Approximate values from a learned model for possibly hypothetical materials

strontium orthogermanate (space group I4/mmm, tetragonal), C replacing Ge by an ML model of the study of a defect (r²SCAN, against HSE06's band edges) (remark: further charges may be stable) => defect's formation energy in mid-gap, under the growth that favours it 2.34 eV
TlAg₂Cu₂Na₇As₄ (space group P1, triclinic), neutral Ag vacancy defect, Ag-rich by ML-r²SCAN+rVV10 => formation energy 0.88 eV